Predictions of a model fitted to DFT for known or invented materials.

melt-quenched amorphous Al2O3-SiO2 (35.1 mol% Al2O3, balance SiO2) | ML-r2SCAN (remark: a learned potential made the glass) | predicted gap with tail states 4.53 eV
orthorhombic AlInN2(100) [wurtzite (11-20)] with a cubic Sr3BiN(100) overlayer | ML-r2SCAN+rVV10 (remark: this method failed a lab check) | work of separation 1.83 J/m²
amorphous Hf36In32Sn32 oxide | ML-r2SCAN+rVV10 (remark: a learned potential made the glass) | formation energy -2.49 eV/atom
Pd3Hf deposited on amorphous HfO2, with 7 O/nm² at the interface | ML-r2SCAN (remark: a learned potential made the glass; this method failed a lab check) | effective work function 4.98 eV
amorphous SiO2/HfO2 interface modified by an oxide layer of 50 at.% La and 50 at.% Nb on a cation basis | ML-r2SCAN (remark: a learned potential made the glass; this method failed a lab check; the HfO2 is largely crystalline) | threshold shift -0.374 V
SrMg15In15Sn (Cmmm), (111) surface | ML-LDA | work function 3.91 eV
melt-quenched amorphous SnO2-Ga2O3-ZnO (18.3 mol% Ga2O3 and 13 mol% ZnO, balance SnO2) | ML-r2SCAN+rVV10 (remark: a learned potential made the glass) | density 6.20 g/cm³
MgZr8Zn6Fe3Sn3 (I-4m2, tetragonal) | ML-r2SCAN | predicted band gap 0.00 eV
Sc2GeSe4 (Fd-3m), Mg on Sc's site | ML-r2SCAN+rVV10 with HSE06 band edges (remark: further charges may be stable) | transition level above valence band (0/-1) 0.00 eV
TaO (Fm-3m), (100) surface | an ML model of the study of adsorption in HSE06 (starting from r2SCAN's structures) | adsorption energy of H by HSE06 -0.71 eV
AsP3H4O12 (C2/c, monoclinic) | ML-r2SCAN+D4 | energy of formation -1.79 eV per atom
Ba5(IO4)3Br (P6_3/m, hexagonal) | ML-r2SCAN | bulk modulus 42.0 GPa
NaInBr4 (Pnna) | ML-r2SCAN+rVV10 | mean electron mass 0.47 electron masses
InAl3N4 (Pna2_1, orthorhombic), N_i defect, optimal growth conditions for forming the defect | ML-r2SCAN with HSE06 band edges (remark: further charges may be stable) | formation energy with Fermi level in mid gap 4.77 eV
Mg2Rh12P7 (P-6) | ML-r2SCAN | bulk modulus 205 GPa
LaAlGeO5 (C2/c, monoclinic) | ML-r2SCAN+U (remark: without LO-TO splitting) | top optical phonon 846 cm⁻¹
CoPd2Pt2 (101) surface (I4/mmm, tetragonal) | an ML model of the study of adsorption in HSE06+D4 (starting from r2SCAN's structures) | adsorption energy of H by HSE06+D4 -0.70 eV
Mg2CuO3 (Imm2, orthorhombic), Mg_Cu defect, optimal growth conditions for forming the defect | ML-r2SCAN with HSE06 band edges (remark: further charges may be stable) | formation energy with Fermi level in mid gap 0.66 eV
Al4Rh2O9 (P6_3/mcm, hexagonal) | ML-r2SCAN | mean lattice thermal conductivity with one isotope of each element at 300 K by the Boltzmann equation in r2SCAN 31.6 W/(m K)
amorphous Si0.6Hf0.4O1.45As0.36 on GaN | ML-r2SCAN with hybrid band edges (remark: a learned potential made the glass; this method failed a lab check) | electron barrier 2.46 eV
HfO2 (hafnium oxide) (Pnma, orthorhombic), Ne_i defect | an ML model of the study of a defect (r2SCAN, against HSE06's band edges) (remark: further charges may be stable) | defect's formation energy in mid-gap, under the growth that favours it 5.66 eV
ScRu2Ni (Cmcm, orthorhombic) | ML-r2SCAN, from the Fermi surface | mean plasma frequency 3.74 eV
Bi2Sb6AsP3 (P-6m2, hexagonal) | ML-r2SCAN | bulk modulus 35.8 GPa
MnAlSi (I4mm, tetragonal), H_i defect, optimal growth conditions for forming the defect | ML-r2SCAN with HSE06 band edges (remark: further charges may be stable) | formation energy with Fermi level in mid gap 1.72 eV